ML estimates for possibly hypothetical materials (not first-principles results)

ML-r²SCANh gives a neutral N monovacancy in magnesium tungsten nitride (Mg$_{3}$WN$_{4}$) (I4/mmm, no. 139) (N-rich limit) a formation energy E$_{f}$ of 1.75 eV.

ML-r²SCAN gives a neutral O monovacancy in titanium vanadium cobalt oxide (Ti$_{3}$VCo$_{2}$O) (Fd$\bar{3}$m, no. 227) (O-rich limit) a formation energy E$_{f}$ of 6.23 eV.

ML-r²SCAN predicts that a neutral Ir monovacancy in intermetallic V$_{3}$Rh$_{2}$Ir (Cmmm, no. 65) (Ir-rich limit) has a formation energy E$_{f}$ of 3.36 eV.

ML-r²SCAN+rVV10 predicts that a neutral Na monovacancy in sodium lithium phosphide (NaLi$_{11}$P$_{4}$) (Pm$\bar{3}$m, no. 221) (Na-rich limit) has a formation energy E$_{f}$ of 1.51 eV.

ML-r²SCAN gives a neutral O monovacancy in Al2 Hf1 Mg1 O6 (R$\bar{3}$, no. 148) (O-rich limit) a formation energy E$_{f}$ of 7.09 eV.

ML-r²SCAN predicts that a neutral Ti monovacancy in strontium zirconium titanium oxide (Sr$_{8}$ZrTi$_{7}$O$_{24}$) (I4mm, no. 107) (Ti-rich limit) has a formation energy E$_{f}$ of 14.17 eV.

ML-r²SCAN gives a neutral Ru monovacancy in intermetallic TaRuGa (Ima2, no. 46) (Ru-rich limit) a formation energy E$_{f}$ of 2.21 eV.

ML-r²SCAN gives a neutral C monovacancy in B4 C1 Gd2 Ni2 (Pmmn, no. 59) (C-rich limit) a formation energy E$_{f}$ of 1.31 eV.

ML-r²SCAN predicts that a neutral Zr monovacancy in intermetallic MgRh$_{3}$Zr$_{2}$ (P6$_{4}$22, no. 181) (Zr-rich limit) has a formation energy E$_{f}$ of 3.54 eV.

ML-r²SCAN gives a neutral Zr monovacancy in intermetallic YZr$_{3}$ (Cmcm, no. 63) (Zr-rich limit) a formation energy E$_{f}$ of 2.24 eV.

ML-r²SCAN gives a neutral Se monovacancy in As2 Bi1 Er2 La2 Se1 (C2/m, no. 12) (Se-rich limit) a formation energy E$_{f}$ of 5.08 eV.

ML-r²SCAN+rVV10 gives a neutral Fr monovacancy in francium sodium telluride (Fr$_{3}$NaTe) (Pm$\bar{3}$m, no. 221) (Fr-rich limit) a formation energy E$_{f}$ of 0.76 eV.